Within ML-r2SCAN meta-GGA, YAlOs [P4$_{1}$22] is found to have an estimated band gap of 0.00 eV.
Hf$_{3}$Nb$_{6}$Al$_{5}$Ag$_{10}$ [Pmm2] was studied in ML-r2SCAN meta-GGA, where its estimated band gap equals 0.00 eV.